Machine-learning estimates, not calculations

Task: estimate the ML-predicted r2SCAN+rVV10 result for I4/m Nb4N5(001) on P4/nmm AcOBr(001) (remark: this method failed a lab check: work of separation).
Answer: W_sep 0.4 J m-2

Q: What does ML-predicted r2SCAN+rVV10 give for a Mg (0001) coating on anti-rutile-type Ti₂N (110) (remark: this method has passed no lab check, and failed one on pairs that react)?
A: The W_sep is 2.2 J m-2.